{"formula": "amorphous Nb₂O₅–Ta₂O₅–WO₃ (64.5 mol% Nb₂O₅, 22.4 mol% Ta₂O₅, 13.1 mol% WO₃)", "xc": "ML-r2SCAN+rVV10", "remark": "a learned potential made the glass", "density [g/cm³]": 4.91}
{"formula": "amorphous MgO–Al₂O₃–P₂O₅–SiO₂ (49.4 mol% MgO, 15.6 mol% Al₂O₃, 14.3 mol% P₂O₅, 20.8 mol% SiO₂)", "xc": "ML-r2SCAN+rVV10", "remark": "a learned potential made the glass", "density [g/cm³]": 2.81}
{"formula": "amorphous Se₅₀Ba₃₀Ag₂₀", "xc": "ML-r2SCAN+rVV10", "remark": "a learned potential made the glass", "density [g/cm³]": 5.66}
{"formula": "amorphous As32Te40In13S15", "xc": "ML-r2SCAN+rVV10", "remark": "a learned potential made the glass", "density [g/cm³]": 5.14}